Surrogate-model predictions

hexagonal Cr2AlC(10-10) covered by hexagonal CrSb(10-10) / estimated r2SCAN+rVV10 / work of separation: 1.3 J/m²
CsCl-type ThTe(110) covered by WC-type MoP(10-11) / estimated r2SCAN+rVV10 / work of separation: 2.7 J/m²